Calculated results with some random noise added

At the approximate HSE06 level, the silicon vacancy paired with an extra, interstitial hydrogen atom in zinc-blende SiC (remark: v_Si–H_i can rearrange into a lower defect; v_Si can rearrange into a lower defect) shows a binding energy with the Fermi level at mid-gap of 4.26 eV.
According to approximate HSE06, Mg on Zn's site next to a vacancy of Zn in InGaZnO4 (space group P2/m) (an ordered alloy) has a binding energy of the pair in charge state -2 of -0.15 eV.
At the approximate HSE06 level, the first-neighbour pair formed by N occupying one O site and a vacancy left by a missing Al atom in rhombohedral LaAlO3 shows a binding energy (positive if they attract) (N_O(-1) + v_Al(-3) → N_O–v_Al(-4)) of -0.74 eV.
At the approximate HSE06 level, the first-neighbour pair formed by the Nb-on-Zr substitution and the Cl_O substitutional defect in monoclinic ZrO2 shows an energy gain upon Cl_O(+1) + Nb_Zr(-1) → Cl_O–Nb_Zr(0) of 0.58 eV.
At the approximate HSE06 level, substitutional Sn on the C sublattice beside O on the C site in diamond (C) shows a pair binding energy (O_C(+1) + Sn_C(0) → O_C–Sn_C(+1)) of 2.73 eV.
According to approximate HSE06, a single Ga vacancy and a vacancy left by a missing N atom side by side in wurtzite GaN has an energy gain upon v_Ga(0) + v_N(+1) → v_Ga–v_N(+1) of 1.87 eV.
According to approximate HSE06, In on Zn's site next to Li on Zn's site in wurtzite ZnO (remark: Li_Zn probably holds its hole too weakly here) has a binding energy (positive if they attract) (Fermi level at mid-gap) of 0.57 eV.
According to approximate HSE06, chlorine replacing a sulfur atom next to nitrogen in place of one sulfur atom in bulk 2H-WS2 has an energy released by the reaction Cl_S(+1) + N_S(-1) → Cl_S–N_S(0) of 0.76 eV.
According to approximate HSE06, a single Ga atom replacing Hf directly beside Si on the Hf sublattice in HfZrO4 (space group Pc) (an ordered alloy) has a charge-neutral pair binding energy of 0.74 eV.
According to approximate HSE06, the Mg-on-Al substitution paired with Li occupying one Al site at nearest-neighbour distance in wurtzite AlN has a binding energy in the neutral charge state of 0.33 eV.
According to approximate HSE06, lithium on the gallium site next to substitutional lithium on the gallium sublattice in beta-Ga2O3 (remark: the host may rearrange around Li_Ga–Li_Ga(+1)) has a binding energy (positive if they attract) (Li_Ga(0) + Li_Ga(+1) → Li_Ga–Li_Ga(+1)) of 1.72 eV.
At the approximate HSE06 level, a nearest-neighbor pair of a Hf_Si substitution and Al replacing a Si atom in α-quartz SiO2 shows a complex binding energy for total charge 0 of -0.06 eV.